ML-DFT-r2SCAN gives AuSn2Sr2Zn in Pmmn, no. 59 an interband ε2 at 1.5 eV of 18.3.
ML-DFT-r2SCAN predicts that AlAu4Ga10Zn in R3m, no. 160 has an interband ε2 at 1.5 eV of 29.6.
ML-DFT-r2SCAN predicts that Al2Cu3Sc in P6/mmm, no. 191 has an interband ε2 at 1.5 eV of 14.0.
ML-r²SCAN+rVV10 predicts that Cu3S4 in C2/m, no. 12 has an interband ε2 at 1.5 eV of 8.5.